Surrogate-model predictions

formula, functional, remark, W_sep [J/m²]
AlB2-type YSi₂(101̄1) covered by TaO₂(100), estimated r²SCAN+rVV10, -, 0.92
Rb₂HgO₂(001) covered by tetragonal PbTiO₃(100), estimated r²SCAN+rVV10, -, 1.73
Pnma SrY2O4(001) on P21/c HfO2(10-1), estimated r²SCAN+rVV10, -, 1.61
AlInP₂(100) [zincblende (110)] covered by PdGa(110), estimated r²SCAN+rVV10, this method failed a lab check: work of separation, 1.6
BeS(110) covered by CuGaSe₂(101), estimated r²SCAN+rVV10, -, 0.2
Au(100) covered by HfSi₂(010), estimated r²SCAN+rVV10, -, 2.99
Na₃P(0001) covered by TiSi₂(010) [Fddd], estimated r²SCAN+rVV10, this method failed a lab check: work of separation, 1.27
I4/mcm Mo2B(001) on Pnma BaCO3(101), estimated r²SCAN+rVV10, this method failed a lab check: work of separation, 0.79
P63/mmc Mo2GaC(10-10) on Fm-3m PtIn2(110), estimated r²SCAN+rVV10, -, 1.59
Tl₂O(0001) covered by Cr₃Si(111), estimated r²SCAN+rVV10, this method failed a lab check: work of separation, 1.5
P63/mmc C(0001) on Pm-3m TiRu(110), estimated r²SCAN+rVV10, -, 1.26
Pm-3m TiRe(100) on Pm-3m RuAl(110), estimated r²SCAN+rVV10, -, 4.94